formula  space group  functional  result
KLa3Cr2O8(OH)6  P1  ML-r2SCAN  electronic contribution to the dielectric constant 3.36
orthorhombic CsNa₃As₄O₁₂·4H₂O  Imm2, No. 44  ML-HSE06  electronic contribution to the dielectric constant 2.34
tetragonal Ba₂CsKNb₂O₁₂Zr₂  P4̄m2, No. 115  ML-r2SCAN  optical dielectric constant calculated with r2SCAN 4.88
orthorhombic BBaMnO₄  Pnma, No. 62  ML-r²SCAN+U and HSE06  electronic contribution to the dielectric constant 3.65
tetragonal AlHgInTe₄  I4̄, No. 82  ML-r2SCAN  optical dielectric constant calculated with r2SCAN 9.0
rhombohedral In₂S₂Se₂Sr  R3, No. 146  ML-r2SCAN  optical dielectric constant calculated with r2SCAN 5.51
monoclinic Ca₂Li₃NbO₆  C2/m, No. 12  ML-HSE06  electronic contribution to the dielectric constant 3.53
tetragonal Ac₂HgS₅Sr  I4/mcm, No. 140  ML-r2SCAN  electronic contribution to the dielectric constant 6.44
monoclinic As₂Cu₃O₈  Cm, No. 8  ML-PBEsol+U  electronic contribution to the dielectric constant 4.67
AgSnAsO  P21/c  ML-HSEsol  electronic contribution to the dielectric constant 9.3
orthorhombic GaSbSe₃  Cmc2₁, No. 36  ML-HSE06  electronic contribution to the dielectric constant 9.3
monoclinic AgCsIn₄MoO₁₀  C2/c, No. 15  ML-HSE06  electronic contribution to the dielectric constant 3.92
triclinic Bi₂Ca₄O  P1, No. 1  ML-r²SCAN and r²SCAN+rVV10  electronic contribution to the dielectric constant 9.0
AgBiCr2O8  I-4  ML-HSE06  electronic contribution to the dielectric constant 5.95
tetragonal copper thiogallate (CuGaS₂)  I4/mcm, No. 140  ML-r²SCAN and r²SCAN+rVV10  electronic contribution to the dielectric constant 7.43
GdGaS4  I4122  ML-r²SCAN+U and HSE06  electronic contribution to the dielectric constant 6.19